The (10-11) surface of Hf8CoCu3Ir3Rh (P-6, hexagonal) was studied in ML-r2SCAN, where its adsorption energy of HCOO by r2SCAN equals -3.8 eV.
Within ML-RPBE, the (010) surface of Nd12TcNi28C7 (C2/m) is found to have an adsorption energy of C by RPBE of 1.8 eV.
The (11-20) surface of SrIrAs2 (R-3m, rhombohedral) was studied in ML-r2SCAN, where its adsorption energy of CH3 by r2SCAN equals 0.4 eV.
The (11-23) surface of Ti3P (R-3c, rhombohedral) was studied in an ML model of the study of adsorption in HSE06+D4 (starting from r²SCAN's structures), where its adsorption energy of O by HSE06+D4 equals -3.7 eV.